# Neural-network predictions for known or invented materials (not simulated directly)

1. orthorhombic La2Si2O7 (space group Pnma, orthorhombic), T/K = 300: ML-r²SCAN thermal diffusivity of the lattice 1.0 mm²/s
2. tetragonal VAlO4 (space group I41md, tetragonal), T/K = 300: ML-r²SCAN thermal diffusivity of the lattice 2.2 mm²/s